Estimates for ideal, clean interfaces

When hcp Lu(10-10) with a tetragonal V₈N(100) overlayer is calculated with surrogate r2SCAN+rVV10, the work of separation W_sep is 3.75 J/m2.